Machine-learning estimates, not calculations

## P6/mmm SrAg5(0001) on Pm-3m CuAu3(111)
ML-predicted r²SCAN+rVV10 results
work of separation: 2.31 J/m²

## film of orthorhombic Cu3Sn(100) on L12 ScRh3(111)
ML-predicted r²SCAN+rVV10 results
work of separation: 3.61 J/m²

## film of cubic potassium selenide (110) on orthorhombic germanium selenide (001)
ML-predicted r²SCAN+rVV10 results
work of separation: 0.52 J/m²

## Fm-3m Rh(100) on P63/mmc Zr(0001)
ML-predicted r²SCAN+rVV10 results
work of separation: 6.25 J/m²

## film of bcc potassium(100) on bcc molybdenum(110)
ML-predicted r²SCAN+rVV10 results
work of separation: 1.02 J/m²

## Cmcm CaTi2O4(010) on Cmcm SrSn(010)
ML-predicted r²SCAN+rVV10 results
work of separation: 1.26 J/m²

## film of cubic iron(II,III) oxide (110) on fcc silver(110)
ML-predicted r²SCAN+rVV10 results
work of separation: 1.26 J/m²

## film of fcc platinum(111) on hexagonal Pt2Ge(11-21)
ML-predicted r²SCAN+rVV10 results
work of separation: 3.5 J/m²